Estimates for ideal, clean interfaces

With ML-predicted r2SCAN+rVV10, we obtain for ZnO(0001)A (P63mc) on a BaPdS2(110) (Cmcm) substrate a work of separation per unit area of 1.2 J/m^2. With ML-predicted r2SCAN+rVV10, we obtain for NbP(001) (I41md) on a KErTe2(11-20) (R-3m) substrate (remark: this method failed a lab check: work of separation) a work of separation per unit area of 1.6 J/m^2. With ML-predicted r2SCAN+rVV10, we obtain for Fm-3m LaMg3(100) on Fd-3m LaNi2(100) a work of separation per unit area of 2.4 J/m^2. With ML-predicted r2SCAN+rVV10, we obtain for MnIr(112) (P4/mmm) on a LaMg3(100) (Fm-3m) substrate a work of separation per unit area of 3.1 J/m^2. With ML-predicted r2SCAN+rVV10, we obtain for Bi2Sn2O7(110) (Fd-3m) on a GaSb(110) (F-43m) substrate a work of separation per unit area of 0.6 J/m^2. With ML-predicted r2SCAN+rVV10, we obtain for Ca4Bi2O(001) (I4/mmm) on a BaSe(100) (Fm-3m) substrate a work of separation per unit area of 1 J/m^2. With ML-predicted r2SCAN+rVV10, we obtain for I4/mmm Ca4Sb2O(001) on Pm-3m CsPbF3(100) a work of separation per unit area of 0.8 J/m^2. With ML-predicted r2SCAN+rVV10, we obtain for Li(110)/TaN(10−10) (tungsten carbide type) (remark: this method has passed no lab check, and failed one on pairs that react) an interface separation energy of 2.1 J/m^2. Calculations on ThN(111) (Fm-3m) on a NiSi(001) (Pnma) substrate with ML-predicted r2SCAN+rVV10 yield a work of separation per unit area of 3.3 J/m^2. With ML-predicted r2SCAN+rVV10, we obtain for CoSi(110) (P213) on a Ta4AlC3(0001) (P63/mmc) substrate a work of separation per unit area of 4 J/m^2. Calculations on P6/mmm AlB2(10-11) on Pm-3m CsBr(110) with ML-predicted r2SCAN+rVV10 (remark: this method failed a lab check: work of separation) yield a work of separation per unit area of 0.4 J/m^2. With ML-predicted r2SCAN+rVV10, we obtain for P6/mmm NdGa2(10-11) on I4/mmm OsAl2(110) (remark: this method failed a lab check: work of separation) a work of separation per unit area of 2.7 J/m^2. With ML-predicted r2SCAN+rVV10, we obtain for Ir(111) (Fm-3m) on a HfSe2(0001) (P-3m1) substrate (remark: this method failed a lab check: work of separation) a work of separation per unit area of 1.1 J/m^2. Calculations on SrSn(001) (Cmcm) on a LiBr(110) (Fm-3m) substrate with ML-predicted r2SCAN+rVV10 (remark: this method failed a lab check: work of separation) yield a work of separation per unit area of 0.4 J/m^2. With ML-predicted r2SCAN+rVV10, we obtain for Co2AlSi2(11-20) (P-3m1) on a ZrN(100) (Fm-3m) substrate a work of separation per unit area of 2.3 J/m^2. Calculations on NbB2(0001) (P6/mmm) on a Cu3Al(001) (Pmmn) substrate with ML-predicted r2SCAN+rVV10 yield a work of separation per unit area of 4.1 J/m^2. With ML-predicted r2SCAN+rVV10, we obtain for Bi2Te2Se(0001) (R-3m) on a Bi2O2S(011) (Pnnm) substrate a work of separation per unit area of 0.3 J/m^2. With ML-predicted r2SCAN+rVV10, we obtain for BeO(10-10) (P63mc) on a La4O4Se3(100) (Amm2) substrate a work of separation per unit area of 0.6 J/m^2. With ML-predicted r2SCAN+rVV10, we obtain for R3m InSe(0001) on Fm-3m K2PtCl6(111) a work of separation per unit area of 0.2 J/m^2. With ML-predicted r2SCAN+rVV10, we obtain for NiSi2(111) (Fm-3m) on a Mg(10-10) (P63/mmc) substrate a work of separation per unit area of 1.8 J/m^2. With ML-predicted r2SCAN+rVV10, we obtain for Fm-3m ZrC(100) on P4132 Mo3Al2C(110) a work of separation per unit area of 3.1 J/m^2. Calculations on Fm-3m Au(110) on P-43m Cu3VSe4(110) with ML-predicted r2SCAN+rVV10 (remark: this method failed a lab check: work of separation) yield a work of separation per unit area of 1.2 J/m^2. Calculations on Immm K2PtS2(011) on R-3m NaYS2(10-14) with ML-predicted r2SCAN+rVV10 yield a work of separation per unit area of 0.4 J/m^2. Calculations on TmIn3(111) (Pm-3m) on a CoSi2(111) (Fm-3m) substrate with ML-predicted r2SCAN+rVV10 yield a work of separation per unit area of 2.3 J/m^2.